Source of all values: a machine-learned model estimating the named method's output, not calculations or measurements. Some random noise has been added.

According to ML-predicted HSE06, the defect binding energy (pair and separate parts all uncharged, positive means bound) for SnO with a vacancy on the Sn sublattice sitting right next to one C atom in place of a host O atom equals 1.2 eV.
If you need the pair binding energy for the F_i defect and the Pd interstitial side by side in WSe2 (P63/mmc) (remark: all defects neutral), ML-predicted HSE06 gives 1.0 eV.
The ML-predicted HSE06 number for the neutral-pair binding energy (positive when the pair is more stable than its separate neutral parts) of the nearest-neighbour pair of Mn substituting for Si and N substituting for O in HfSiO4 is 2.19 eV.
System: an extra Ni atom between lattice sites and the Al monovacancy on neighbouring sites in AlAs (F-43m) (remark: all defects neutral); functional: ML-predicted HSE06; binding energy: 3.8 eV.
ML-predicted HSE06 puts the neutral-pair binding energy for an interstitial vanadium atom adjacent to S occupying one O site in HfO2 (P21/c) at 0.54 eV.
Density functional theory with ML-predicted HSE06 puts the complex binding energy (sum of the two neutral formation energies minus that of the neutral pair) for N on the C sublattice paired with the Sb-on-C substitution at nearest-neighbour distance in 4H-SiC at 1.58 eV.
Within the ML-predicted HSE06 approximation, the pairing energy (isolated neutral defects minus neutral pair, positive if bound) for Ti at a site normally held by Ce as a nearest neighbour of an extra Cr atom between lattice sites in fluorite CeO2 takes the value about 2.7 eV.
The table lists the ML-predicted HSE06 binding energy (cost of moving the two defects far apart, all species neutral) for a complex of vanadium occupying one C site and substitutional Cd at nearest-neighbour separation in C (Fd-3m) as 5.28 eV.
Evaluating the pairing energy (isolated neutral defects minus neutral pair, positive if bound) for the Cu_i defect directly beside the Hf interstitial in zinc-blende AlAs with ML-predicted HSE06 gives 0.6 eV.
Here the neutral binding energy (referenced to the two isolated neutral defects, positive if pairing is favoured) for a complex of a single Cr interstitial and the Cl-on-Te substitution at nearest-neighbour separation in zinc-blende ZnTe is given by ML-predicted HSE06 as 0.1 eV.
[ML-predicted HSE06] The binding energy (cost of moving the two defects far apart, all species neutral) for C at an interstitial site adjacent to a single B atom replacing Mg in rock-salt MgO is 6.06 eV.
The ML-predicted HSE06 functional places the neutral-pair binding energy for the first-neighbour pair formed by Se substituting for As and one Fe atom in place of a host Ga atom in zinc-blende GaAs at 0.3 eV.
